Machine-learning estimates, not calculations

Q: What does ML-estimated HSE06 give for substitutional Fe on the Al sublattice paired with a Mg_Al substitution in wurtzite AlN (remark: shallow levels aren't counted)?
A: The CBM-referenced depth of ε(0/-1) is 4.51 eV.